Surrogate-model predictions

compound  method  remark  work of separation W_sep [J/m²]
film of cubic TbHg(111) on tetragonal Ti₃Ge(110)  surrogate r2SCAN+rVV10  -  2.68
film of bcc Ta(110) on rhombohedral RbLaSe₂(0001)  surrogate r2SCAN+rVV10  this method failed a lab check: work of separation  0.29
Pm-3m TbMg(100) on Pnma TiSi(110)  surrogate r2SCAN+rVV10  -  2.77
I4/mcm Mo2B(211) on P-6m2 TaN(10-11)  surrogate r2SCAN+rVV10  -  4.93
Os(0001) on Nb2C(01−11) (anti-CdI2 structure)  surrogate r2SCAN+rVV10  this method has passed no lab check, and failed one on pairs that react  4.8
I4/mmm K2UO4(001) on Pnnm In4Se3(010)  surrogate r2SCAN+rVV10  -  0.19
film of rock-salt MgO(100) on tetragonal KGa₃(112)  surrogate r2SCAN+rVV10  -  0.46
I41/amd Mo2N(001) on I-42m Ag2BaGeS4(001)  surrogate r2SCAN+rVV10  this method failed a lab check: work of separation  1.31
film of orthorhombic LaRh(010) on hcp Os(101̄0)  surrogate r2SCAN+rVV10  -  3.29
film of fcc Pt(111) on trigonal Pr₂O₂Se(0001)  surrogate r2SCAN+rVV10  this method failed a lab check: work of separation  1.49
LaGaO₃(010) (orthorhombic perovskite type)–Sc(0001) interface  surrogate r2SCAN+rVV10  this method failed a lab check: a work of adhesion's change between two substrates  4.84
GeO₂(0001) (quartz structure)–CuPd(110) interface  surrogate r2SCAN+rVV10  this method failed a lab check: a work of adhesion's change between two substrates  0.56